According to ML-r2SCAN, Cs3 F7 Ge1 (P4/mbm) has an electron effective mass m* of 0.57 m_0. According to ML-r2SCAN, Al4 O12 Ra1 Sn2 Sr1 (Pm) has an electron effective mass m* of 0.40 m_0. According to ML-r2SCAN, F7 V1 Zn1 (P2₁/m) has an electron effective mass m* of 14.7 m_0. According to ML-r2SCAN, Li2CdFe2HgF12 (P-31c) has an electron effective mass m* of 16.1 m_0. At the ML-r2SCAN level, B3 Cd1 K1 O6 (C2/c) shows an electron effective mass m* of 0.60 m_0. According to ML-r2SCAN+rVV10, Au3 F3 H4 O1 P1 (P2₁/c) has an electron effective mass m* of 0.56 m_0. At the ML-r2SCAN+U level, Co1 In2 O6 Ru1 (P2₁/c) shows an electron effective mass m* of 4.8 m_0. According to ML-r2SCAN, Ca1 La1 O6 Ti2 (P2) has an electron effective mass m* of 1.40 m_0. At the ML-r2SCAN level, Na4Al3Ti3S12Br (P-43n) shows an electron effective mass m* of 6.7 m_0. According to ML-r2SCAN+rVV10, Ag2 As1 Bi1 Rb4 (Amm2) has an electron effective mass m* of 0.34 m_0. At the ML-r2SCAN+rVV10 level, O32 Sn7 Tc1 W8 (C2) shows an electron effective mass m* of 4.7 m_0. According to ML-r2SCAN, B4 Ba1 F2 O6 (P1̄) has an electron effective mass m* of 0.63 m_0. According to ML-r2SCAN, O4 Rb1 Tc1 (Pnma) has an electron effective mass m* of 7.8 m_0. According to ML-HSE06 with spin-orbit coupling where it matters, over all directions, S1 Se1 Sn2 (P2₁/c) (carriers: electrons) has an electron effective mass m* of 0.30 m_0. According to ML-r2SCAN, Cu1 Rb3 Si4 (Pmmn) has an electron effective mass m* of 0.61 m_0. According to ML-r2SCAN+U+rVV10, Rb2NaPuCl6 (P21/c) has an electron effective mass m* of 45 m_0. At the ML-r2SCAN+rVV10 level, Br5 Cs2 Tl1 (Pnma) shows an electron effective mass m* of 0.59 m_0. At the ML-r2SCAN+U level, MnAuF5 (Immm) shows an electron effective mass m* of 1.38 m_0. At the ML-r2SCAN+rVV10 level, Cs3 S13 Se7 Tc3 W1 (Imm2) shows an electron effective mass m* of 4.6 m_0. According to ML-r2SCAN+rVV10, As2 Ba1 Mg2 (P3̄m1) has an electron effective mass m* of 0.40 m_0. According to ML-r2SCAN+U+rVV10, Na2AuBr5Cl (Fmm2) has an electron effective mass m* of 0.99 m_0. According to ML-r2SCAN+rVV10, Si14Ge2H17NO4 (P21/c) has an electron effective mass m* of 2.41 m_0. At the ML-r2SCAN level, Br5 K3 Zn1 (C2/m) shows an electron effective mass m* of 0.43 m_0. At the ML-r2SCAN+rVV10 level, NiH₁₆C₈S₃N₁₀ (P2₁/c) shows an electron effective mass m* of 11.2 m_0. At the ML-r2SCAN level, Bi4 Pb1 S13 Sc2 Tl3 U1 (P1̄) shows an electron effective mass m* of 1.76 m_0. According to ML-r2SCAN, LiHCO₃ (P1̄) has an electron effective mass m* of 3.0 m_0. According to ML-r2SCAN+rVV10, C₁₆H₂₁NO₂ (P2₁) has an electron effective mass m* of 7.0 m_0. According to ML-r2SCAN, F4 Li1 Rb3 (Pmn2₁) has an electron effective mass m* of 0.55 m_0. At the ML-r2SCAN level, Ag2 Ca3 O17 S5 (P4̄) shows an electron effective mass m* of 0.78 m_0. According to ML-r2SCAN+rVV10, C₁₂H₈B₂Br₂O₂ (P2₁/c) has an electron effective mass m* of 4.1 m_0. According to ML-r2SCAN+rVV10, C15H16Cl4S2Sn (C2/c) has an electron effective mass m* of 2.68 m_0. According to ML-r2SCAN, In1 N3 Sr3 (Cmcm) has an electron effective mass m* of 0.246 m_0.